{"formula": "Bi4Te3Se3", "sg": "R3m", "xc": "ML-r2SCAN + spin-orbit coupling", "conduction spin splitting [meV]": 101.4}